crystal & space group & method & birefringence (λ = 589 nm) \\
\hline
orthorhombic Cr$_{2}$Se$_{2}$HCl & #25 & ML-r2SCAN+rVV10 shifted to the HSE06 gap & 0.9 \\
tetragonal Tl$_{3}$Re$_{2}$NBr$_{10}$ & #139 & ML-r2SCAN+rVV10 shifted to the HSE06 gap & 0.3 \\
monoclinic Mo$_{2}$O$_{5}$F$_{2}$ & #8 & ML-r2SCAN+rVV10 shifted to the HSE06 gap & 0.3 \\
monoclinic NiZnZr$_{2}$O$_{6}$ & #15 & ML-r2SCAN shifted to the HSE06 gap & 0.07 \\
orthorhombic TlAl$_{2}$N$_{3}$ & #36 & an ML model of an independent-particle absorption spectrum (r2SCAN, shifted to HSE06's gap) & 0.10 \\
monoclinic PtC$_{10}$N$_{2}$H$_{10}$Br$_{4}$ & #12 & ML-r2SCAN+rVV10 shifted to the HSE06 gap & 0.8 \\
monoclinic YFeSc$_{2}$O$_{6}$ & #4 & ML-r2SCAN+U shifted to the HSE06 gap & 0.05 \\
triclinic AuCrF$_{6}$ & #2 & ML-r2SCAN+rVV10 shifted to the HSE06 gap & 0.5 \\
monoclinic ZrSeO & #11 & ML-r2SCAN+rVV10 shifted to the HSE06 gap & 0.5 \\
monoclinic NaPbCrCl$_{6}$ & #12 & ML-r2SCAN+U+rVV10 shifted to the HSE06 gap & 0.06 \\
hexagonal BaRaVCO$_{4}$F$_{5}$ & #173 & ML-r2SCAN+U shifted to the HSE06 gap & 0.11 \\
tetragonal Cs$_{2}$Li$_{2}$HfGeWO$_{9}$ & #114 & ML-r2SCAN+U shifted to the HSE06 gap & 0.014 \\
SrWRuO6 & P-31c & ML-r2SCAN shifted to the HSE06 gap & 0.7 \\
tetragonal Rb$_{3}$SnS$_{8}$ & #121 & ML-r2SCAN+rVV10 shifted to the HSE06 gap & 0.19 \\
rhombohedral BiSiTe$_{3}$ & #148 & an ML model of an independent-particle absorption spectrum (r2SCAN+D4, shifted to HSE06's gap) & 0.7 \\
monoclinic Cs$_{3}$NaZn$_{2}$Sn$_{2}$ & #6 & ML-r2SCAN shifted to the HSE06 gap & 1.5 \\